Machine-learning estimates for known or invented materials (not calculations)

Rb3Mg3B3As4N2 (P-1) / ML-r2SCAN+rVV10 / mean electron effective mass: 0.69 m_e
amorphous Zn27.3La9.5Y6.8Al1.8O54.5 / ML-r2SCAN with HSE06's shift (remark: a learned potential made the glass; this method failed a lab check) / predicted Tauc gap: 3.46 eV
KCuHf2Se5 (Cmcm), neutral V_K, potassium-rich environment / ML-r2SCAN / formation energy: 2.90 eV
TlInNi2F12 (P2_1) / ML-HSE06 / predicted band gap: 2.56 eV
AgMgO3 (R3) / ML-DD-RSH-CAM with spin-orbit coupling / predicted band gap: 2.28 eV
orthorhombic perovskite CaRuO3 / ML-r2SCAN / plasma frequency: 2.52 eV
Cr3Si/Cd2SeTe(001) stack / ML-r2SCAN / interface energy: 1.92 J/m²
Zr2Cu/Ga2AsP(001) stack / ML-r2SCAN with HSE06 band edges (remark: this method failed a lab check) / electron barrier: 0.87 eV
Al with Nb in solid solution (400 K) / ML-r2SCAN / free energy of segregation to grain boundaries: -0.39 eV
CsCuAl2Se4 (Ima2), Se_Al / ML-r2SCAN with HSE06 band edges (remark: further charges may be stable) / transition level above valence band (+1/0): 0.63 eV
CdTe/CdxMg1−xTe (x = 0.125) heterojunction on Hg0.625Zn0.375Te(001) / ML-HSE06+SOC (remark: this method failed a lab check) / hole barrier from the first layer into the second: 0.66 eV
Cu2GaTi3S8 (R-3m) / ML-r2SCAN / shear modulus: 39.6 GPa
FeRuP (Pnma) / ML-r2SCAN / phonon-limited resistivity at 300 K: 85 μΩ cm
Ba2Ca2Sb3 (Pmna), (211) surface / ML-r2SCAN+rVV10 / surface energy: 0.69 J/m2
amorphous Ta13.1Si10.1Al9.5O67.3 / ML-r2SCAN (remark: a learned potential made the glass) / formation energy: -2.97 eV/atom
amorphous TaSi (atomic ratio Ta:Si = 18:82, 2.298 g/cc) / ML-r2SCAN+rVV10 (remark: a learned potential made the glass) / Young's modulus: 126 GPa
TiBiSbO6 (P-1) / ML-r2SCAN / hole mass: 1.24 m_e
RbTb(CO3)2 (C2/c), Cl_O / ML-r2SCAN with HSE06 band edges (remark: further charges may be stable; 4f levels left out) / transition level above valence band (0/-1): 3.77 eV
Sc2Te3 (Cmc2_1) / ML-r2SCAN / electronic permittivity by r2SCAN: 10.5
Cd3MnTe4 (Ama2) / ML-HSE06 / electronic permittivity: 6.79
SrSF (Cmce), interstitial H / ML-r2SCAN with HSE06 band edges (remark: further charges may be stable) / transition level above valence band (0/-1): 0.75 eV
Y4NiO7 (C2/m) / ML-r2SCANh / electronic permittivity: 4.11
Zn3TeS2 (Cc), Pd_Zn / ML-r2SCAN with HSE06 band edges (remark: further charges may be stable) / transition level above valence band (0/-1): 1.24 eV
amorphous As38In17Se45 / ML-r2SCAN+rVV10 (remark: a learned potential made the glass) / formation energy: -0.21 eV/atom
YMgAgN2 (P3m1) / ML-r2SCAN / bulk modulus: 132 GPa
AlO(OH) (R3m) / ML-r2SCAN / static dielectric constant: 7.4
CuAl(10-1) [C2/m] on a Ga2AsP(100) [P-4m2] [zincblende (110)] substrate / ML-r2SCAN+rVV10 (remark: this method failed a lab check) / work of separation: 1.52 J/m²
LaYIn3Mo10 (Pmmm) / ML-r2SCAN / plasma frequency: 3.71 eV
largely disordered Sr/a-Al2O3 interface, interfacial oxygen 2 nm⁻² / ML-r2SCAN (remark: a learned potential made the glass) / unrelaxed work of separation: 2.82 J/m²
Sb10Te3O24 (C2), Sb_i, at the defect's most favorable μ limit / ML-r2SCAN with HSE06 band edges (remark: further charges may be stable) / formation energy with Fermi level in mid gap: 2.90 eV
NaNbO3 (P-1) / ML-r2SCAN / predicted band gap: 4.30 eV
Pd/H-terminated diamond(100) stack / ML-r2SCAN with HSE06 band edges (remark: this method failed a lab check) / electron barrier: 4.88 eV